orthorhombic La2Ga4PdPt [Cmcm], (010) face / ML-r2SCAN / surface energy: 1.03 J m⁻²
orthorhombic Ca3CdSnO6 [Pmc21] / ML-r2SCAN / isotopically pure average lattice thermal conductivity at 300 K (r2SCAN, BTE): 3.3 W/(m K)